Crystal, Symmetry, Case, Theory, Remark, Result
Zn11Cd11Hg18Se32S8, P4mm, -, ML-r²SCAN+rVV10, -, bulk modulus B0 57 GPa
monoclinic BaMnSiSe4, No. 11, -, ML-r²SCAN+rVV10, -, mh* 1.10 m0
Ta5Nb4Pd, P4/mmm, (112) surface, ML-r²SCAN, -, work function 4.29 eV
orthorhombic Tl2Rh5O10 (thallium rhodium oxide), No. 63, -, ML-HSE, -, predicted energy gap 0.00 eV
monoclinic CoPdSb4 (cobalt palladium antimonide), No. 10, -, ML-r²SCAN, -, bulk modulus B0 97 GPa
Nd2Se3, Fddd, "neutral Se vacancy, Se-rich", ML-r²SCAN, -, E_f 4.25 eV
amorphous InOxNy (N/(N+O) = 0.64), -, -, ML-r²SCAN, a learned potential made the glass, dielectric constant κ (static) 19.7
tetragonal Ac2ReO5 (actinium rhenium oxide), No. 87, -, ML-r²SCAN, -, mh* 4.7 m0
rhombohedral SrSn3Se4 (strontium tin selenide), No. 166, -, ML-HSE06+D3, -, predicted energy gap 0.34 eV
Ag8Ru8O27, C222, (101) surface, ML-r²SCAN, -, surface energy γ 0.79 J m-2
monoclinic K2Np2O7 (potassium neptunium oxide), No. 15, -, ML-r²SCAN, without LO-TO splitting, ω_max(Γ) 801 cm⁻¹
rhombohedral Mg4SiW3, No. 166, -, ML-r²SCAN, -, formation energy per atom 0.17 eV per atom
amorphous Y0.53Si0.32La0.15OxNy (N/(N+O) = 0.22), -, -, ML-r²SCAN with HSE06's shift, a learned potential made the glass; this method failed a lab check, predicted Eg (Tauc) 4.24 eV
orthorhombic Ag2Hf3Pd2AuIn3, No. 44, (071) face, ML-r²SCAN, -, surface energy γ 1.53 J m-2
amorphous Si0.78Mg0.13B0.09OxNy (N/(N+O) = 0.43), -, -, ML-r²SCAN with HSE06's shift, a learned potential made the glass; this method failed a lab check, predicted Eg (Tauc) 5.24 eV
rhombohedral BeGeAs2, No. 160, -, ML-r²SCAN, -, modulus of elasticity in shear 51 GPa
amorphous Zn0.81W0.1Zr0.09O1.29, -, -, ML-r²SCAN, a learned potential made the glass, dielectric constant κ (static) 15.5
Pr3Al4Si6, P-3m1, -, "ML-r²SCAN, from the Fermi surface", -, directionally averaged Drude plasma energy 3.89 eV
tetragonal Sn2Mo3PW6, No. 139, -, ML-r²SCAN, -, bulk modulus B0 205 GPa
amorphous Ga29Sb4Te56Se11, -, -, ML-r²SCAN+D3, a learned potential made the glass, formation energy E_f -0.22 eV per atom
monoclinic Ba-Al-In-Ag compound BaAl5In2Ag, No. 13, -, ML-r²SCAN, -, modulus of elasticity in shear 26.0 GPa
amorphous Co64Si32Zr4, -, -, ML-r²SCAN, a learned potential made the glass; the modulus is about 15% above a fully relaxed glass's, Young's modulus E 184 GPa
AlGaN2(100) [wurtzite (11-20)]/CaCO3(10-11), -, -, ML-r²SCAN+rVV10 with HSE06 band edges, -, VBO (film − the substrate) 1.50 eV
"ZnCdSe (Zn content 37.5%)/InGaSb (In content 43.75%) heterojunction, coherently strained to (110)-oriented GaSb", -, -, ML-HSE06+SOC, this method failed a lab check, CBO (second layer − the first layer) 0.55 eV